## Y6RhS5 in C2/m
ML-HSE06 results
predicted band gap: 0.00 eV

## CuAuSe in I-42m
ML-HSE06 results
predicted band gap: 1.01 eV

## K2SnSe2S in C2/m
ML-DD-r2SCANH with spin-orbit coupling results
predicted band gap: 3.74 eV

## CsMgPuSe3 in Cmcm
ML-HSE06 results
predicted band gap: 2.22 eV

## PrNi<sub>9</sub>In<sub>2</sub> in P4/mbm
ML-HSE06 results
remark: 4f levels left out
predicted band gap: 0.00 eV

## SrGa<sub>3</sub>SnP<sub>5</sub> in Pmc2<sub>1</sub>
ML-HSE06 results
predicted band gap: 1.18 eV

## K<sub>4</sub>Rb<sub>2</sub>Mo<sub>2</sub>O<sub>9</sub> in P1
ML-HSE06 results
predicted band gap: 5.21 eV

## CoScO<sub>3</sub> in Ibca
ML-G0W0 with spin-orbit coupling results
predicted band gap: 2.01 eV

## Mn<sub>2</sub>InGa<sub>2</sub>AgS<sub>7</sub> in I-42m
ML-HSE06 results
predicted band gap: 2.42 eV

## AuIn<sub>3</sub>S<sub>5</sub> in P1
ML-HSE06 results
predicted band gap: 1.58 eV

## LaSeS in P4bm
ML-G0W0 with spin-orbit coupling results
predicted band gap: 0.87 eV

## Ba2AuNbO6 (barium gold niobium oxide) in R-3
an ML model of an optimally tuned hybrid with spin-orbit coupling results
predicted band gap: 2.59 eV

## Cs<sub>3</sub>TlBr<sub>6</sub> in I-43m
ML-HSE06 results
predicted band gap: 2.64 eV

## Cs<sub>4</sub>PaU<sub>3</sub>S<sub>12</sub> in Im-3m
ML-HSE06 results
predicted band gap: 1.66 eV

## PbSrI<sub>4</sub> in P2/m
ML-HSE06 results
predicted band gap: 3.54 eV

## Li2RuCl4F2 in P-1
ML-HSE06 results
predicted band gap: 2.05 eV

## NbSi15(MnN2)8N16 in P1
ML-HSE06 results
predicted band gap: 1.06 eV

## YAgSb in P6<sub>3</sub>/mmc
ML-HSE06 results
predicted band gap: 0.00 eV

## SmBiNi2O6 in Pca21
ML-HSE06 results
remark: 4f levels left out
predicted band gap: 1.50 eV

## PbCu<sub>2</sub>Ge<sub>2</sub>O<sub>7</sub> in Cmcm
ML-HSE06 results
predicted band gap: 3.64 eV

## Ca<sub>5</sub>As<sub>4</sub> in Cmce
ML-HSE06 results
predicted band gap: 0.85 eV

## MgZrTiBeS<sub>6</sub> in C2/m
ML-HSE06 results
predicted band gap: 1.25 eV

## Na<sub>3</sub>OI in P6<sub>3</sub>/mmc
ML-HSE06 results
predicted band gap: 3.34 eV

## Ba<sub>4</sub>V<sub>5</sub>PO<sub>19</sub> in P2<sub>1</sub>/c
ML-HSE06 results
predicted band gap: 4.64 eV

## TeCdSn2P4 in I-4
ML-HSEsol results
predicted band gap: 0.88 eV

## Ca<sub>4</sub>SnSe<sub>5</sub> in C2/m
ML-GW (G0W0 from r2SCAN) results
predicted band gap: 3.06 eV

## Sr<sub>2</sub>Ca<sub>12</sub>GeTe<sub>14</sub> in P2<sub>1</sub>/c
ML-HSE06 results
predicted band gap: 1.52 eV

## Na<sub>4</sub>Ac<sub>12</sub>SiRu<sub>7</sub>S<sub>36</sub> in R3m
ML-HSE06 results
predicted band gap: 1.21 eV

## HgCd<sub>7</sub>Te<sub>8</sub> in F-43m
ML-HSE06 results
predicted band gap: 1.27 eV

## Y<sub>2</sub>O<sub>2</sub>IBr in P-1
ML-HSE06 results
predicted band gap: 4.45 eV

## CrFeAg6O12 in C2
ML-HSE06 results
predicted band gap: 0.17 eV

## C15H10CrO7 in C2/c
ML-HSE06 results
predicted band gap: 3.44 eV